# Approximate values from a learned model for real and hypothetical materials (not calculations)

ML-r2SCAN run on Zr4ScN4 (space group C2/m, no. 12), (100) slab finished: work function = 3.32 eV